Surrogate-model predictions

estimated HSE06 gives Mg on Zn's site next to Ti on Ga's site in crystalline InGaZnO4, with Ga and Zn ordered in rows a binding energy (positive if they attract) (Mg_Zn(0) + Ti_Ga(+1) → Mg_Zn–Ti_Ga(+1)) of 0.05 eV.
estimated HSE06 gives B_Y bound to a nearest-neighbour Y vacancy with charge -3 in Y2O3 (bixbyite) a migration barrier of 2.4 eV.
ML-estimated HSE06 predicts that a complex of Mo on the In sublattice and interstitial Ga at nearest-neighbour separation in CuAu-type InGaAs2 (an ordered alloy) (remark: shallow levels aren't counted) has a ε(+1/0) − E_V of 0.59 eV.
surrogate HSE06 gives the Ag_Si-K_i pair in α-quartz SiO2 (remark: shallow levels aren't counted) a E(-1/-2) − E_VBM of 4.02 eV.
ML-estimated HSE06 gives N occupying one O site and the W-on-Ce substitution on neighbouring sites in fluorite CeO2 (remark: shallow levels aren't counted) a +7/+6 level, VBM-referenced of 0.93 eV.
surrogate HSE06 predicts that substitutional Sc on the Si sublattice beside Au at a Si site in 4H-SiC (space group P63mc) (remark: shallow levels aren't counted) has a -2/-3 ionization level above the VBM of 2.27 eV.
estimated HSE06 gives substitutional Ag on the Ga site as a nearest neighbour of interstitial Cu in β-Ga2O3 (space group C2/m) (remark: shallow levels aren't counted) a 0/-1 ionization level above the VBM of 2.83 eV.
ML-estimated r2SCAN predicts that the +2 state of diffusing Sr interstitials in Si (diamond-cubic) has a migration barrier of 1.51 eV.
ML-HSE06 predicts that the W_B-Cl_i complex in h-BN (space group P63/mmc) has an energy gain upon W_B(+1) + Cl_i(-1) → W_B–Cl_i(0) of 2.82 eV.
ML-r2SCAN predicts that Fe_int(+1) in Al2O3 (space group R-3c) (corundum) has a hopping barrier for long-range diffusion of 2.7 eV.
ML-predicted HSE06 gives As on O's site next to a vacancy of In in bixbyite In2O3 (remark: shallow levels aren't counted) an energy of the +4/+2 transition below the conduction band bottom of 1 eV.
ML-estimated HSE06 predicts that B on Sn's site next to Ti on Sn's site in litharge-type SnO (remark: shallow levels aren't counted) has a transition level below conduction band (+1/0) of 0.23 eV.
estimated HSE06 predicts that an extra, interstitial nickel atom beside phosphorus in place of one nitrogen atom in wurtzite GaN (space group P63mc) (remark: shallow levels aren't counted) has a +2/+1 level, VBM-referenced of 0.92 eV.
ML-predicted r2SCAN gives the interstitial Br atom carrying total charge +1 in ZrSiO4 (space group I41/amd) (zircon-type) a migration barrier of 0.31 eV.
surrogate HSE06 predicts that substitutional Sn on the Mo sublattice next to a missing S atom in 2H-MoS2 (space group P63/mmc) (remark: shallow levels aren't counted) has a ε(-1/-2) above the valence band maximum of 0.77 eV.
ML-HSE06 gives a nearest-neighbor pair of an extra, interstitial Cu atom and interstitial Cu in monoclinic HfO2 a binding energy evaluated at the conduction band's bottom of 0.46 eV.
ML-predicted HSE06 gives the 1NN complex of B on the Al sublattice with a single Ca atom replacing Al in rhombohedral LaAlO3 (space group R-3c) a binding energy of the -1 complex of 0.35 eV.
surrogate HSE06 predicts that the Ca_W-I_S pair in 2H-WS2 (space group P63/mmc) (remark: shallow levels aren't counted) has a E(0/-1) − E_VBM of 0.24 eV.
ML-HSE06 predicts that substitutional Ag on the Ga sublattice paired with Cd on the Ga site in zinc-blende GaAs has an energy lowering upon pairing, Ag_Ga(-2) + Cd_Ga(-1) → Ag_Ga–Cd_Ga(-3) of -0.58 eV.
estimated HSE06 predicts that Cl on N's site next to Ga on Al's site in wurtzite AlN has a binding energy for all-neutral constituents of 0.67 eV.
estimated HSE06 predicts that an As atom occupying a C site next to a N_i interstitial in diamond (C) (remark: shallow levels aren't counted) has an energy of the +2/+1 transition below the conduction band bottom of 4.85 eV.
ML-HSE06 gives the first-neighbour pair formed by C substituting for N and the Sn_Si substitutional defect in β-Si3N4 (remark: shallow levels aren't counted) a thermodynamic charge transition level (-1/-3) from the valence band of 4.9 eV.
ML-predicted HSE06 predicts that the nearest-neighbour configuration of the O_i defect and substitutional Ca on the Cd site in zinc-blende CdTe has a Fermi-level-dependent binding energy at mid-gap of 0.32 eV.
ML-predicted HSE06 gives the La_Zr-Zn_Hf complex in Hf0.5Zr0.5O2 in hafnia's polar orthorhombic form, with Hf and Zr in alternate (001) planes (remark: shallow levels aren't counted) a E(-1/-3) − E_VBM of 1.61 eV.
estimated r2SCAN predicts that interstitially diffusing N carrying total charge +2 in rutile GeO2 has an activation energy for migration of 1.08 eV.
ML-estimated r2SCAN gives the Cr interstitial carrying total charge 0 in Ge (diamond-cubic) a kinetic barrier to long-range diffusion of 0.52 eV.
ML-predicted HSE06 predicts that one Mg atom in place of a host W atom adjacent to the Ta_W substitutional defect in 2H-WSe2 has a fixed-charge binding energy (q = -2) of -0.26 eV.
ML-estimated HSE06 gives a nearest-neighbor pair of a vacant La site and Lu in place of one La atom in hexagonal La2O3 (space group P-3m1) (remark: shallow levels aren't counted) a location of ε(0/-1) above the valence band edge of 0.99 eV.
ML-estimated r2SCAN predicts that interstitial Co atoms with charge +1 in TiO2 (space group I41/amd) (anatase) has a hopping barrier for long-range diffusion of 0.88 eV.
surrogate HSE06 gives the F_As substitutional defect with Y on the B sublattice as its nearest neighbour in cubic BAs (space group F-43m) a complex binding energy for total charge +1 of 1.99 eV.
estimated r2SCAN gives vacancy-mediated arsenic diffusion in NiSi (space group Pnma) (orthorhombic, on Ni's site, paired with a vacancy of Ni) an energy barrier for diffusion (excluding formation) of 2.25 eV.
estimated HSE06 predicts that N on the F sublattice with Lu at a site normally held by Ca as its nearest neighbour in alpha-CaF2 (remark: shallow levels aren't counted) has a E(0/-1) − E_VBM of 4.53 eV.